Machine-learning estimates for known or invented materials (not simulated directly).

At the ML-r²SCAN+rVV10 level, monoclinic PtMnSe4 (C2/m, monoclinic) shows a ΔHf of -0.5 eV atom⁻¹. According to ML-r²SCAN, rhombohedral PdIrZr6 (R-3, rhombohedral) has a ΔHf of -0.4 eV atom⁻¹. At the ML-r²SCAN level, orthorhombic Pt4Ni3Nb (Pmma, orthorhombic) shows a ΔHf of -0.4 eV atom⁻¹. According to ML-r²SCAN, trigonal Rh6AuSi5 (P-31c, trigonal) has a ΔHf of -0.7 eV atom⁻¹. According to ML-r²SCAN+rVV10, tetragonal AlAuCu2Se4 (I-42m, tetragonal) has a ΔHf of -0.4 eV atom⁻¹. At the ML-r²SCAN level, orthorhombic PtCo6W (Amm2, orthorhombic) shows a ΔHf of 0.1 eV atom⁻¹. At the ML-r²SCANh level, tetragonal Sn5Mg5Te4Se6 (I-42d, tetragonal) shows a ΔHf of -0.8 eV atom⁻¹. At the ML-HSE06+D3 level, orthorhombic PtSeP8F24 (Cmm2, orthorhombic) shows a ΔHf of -2.3 eV atom⁻¹. According to ML-r²SCAN, cubic Sn9Gd2La2N16 (Fd-3m, cubic) has a ΔHf of -0.4 eV atom⁻¹. At the ML-r²SCAN level, Nb3Sb2Se (Immm) shows a ΔHf of -0.4 eV atom⁻¹. At the ML-r²SCAN+U level, rhombohedral FeRh2MgO6 (R3, rhombohedral) shows a ΔHf of -1.5 eV atom⁻¹. At the ML-r²SCAN level, Ga4GeC4 (P63mc) shows a ΔHf of 0.2 eV atom⁻¹. At the ML-r²SCAN level, trigonal GaLaN2 (P3121, trigonal) shows a ΔHf of -1.1 eV atom⁻¹. At the ML-r²SCAN level, Hf2ScTiGa2Rh8 (R-3m) shows a ΔHf of -0.9 eV atom⁻¹. According to ML-r²SCAN, trigonal Pt2TiP12 (P3m1, trigonal) has a ΔHf of -0.4 eV atom⁻¹. At the ML-r²SCAN+rVV10 level, orthorhombic InKSb4 (Fdd2, orthorhombic) shows a ΔHf of -0.2 eV atom⁻¹.